Estimates, from a fitted model

# ML-estimated enthalpy of formation ΔH_f [eV/atom]; ML-estimated volume modulus [GPa]; ML-estimated melting temperature [K]; ML-estimated average volume per atom [Å³/atom]
NiBi2: -0.02, 54, 821, 23.3
EuZr2: -0.04, 48.6, 1439, 28.5
potassium tetraiodozincate: -1.32, 10.8, 692, 41.5
ErOI: -2.99, 41.5, 1727, 23.4
Na0.067Hf0.603S2: -1.41, 41.0, 1435, 21.0
Ni0.8Fe0.2O (R-3m): -1.31, 186, 1995, 9.37
Hf0.94Zr0.06Br2.87 (P6_3/mcm, #193): -1.55, 18.0, 915, 30.9
Pr3AlWO9: -3.34, 152, 1942, 12.40
europium digermanide: -0.62, 54, 1318, 23.3
TiGa: -0.48, 116, 1736, 15.97
Eu6W10O39: -2.68, 85, 1465, 14.01
Se24Cl12: -0.21, 12.6, 422, 28.3
Cd3Sn: -0.01, 51, 486, 22.9
YbCl3O9: -0.70, 24.6, 529, 14.90
LuBr3 (R-3): -2.12, 16.4, 1216, 33.0
Li2Pd3Au2F16: -1.62, 29.9, 684, 13.20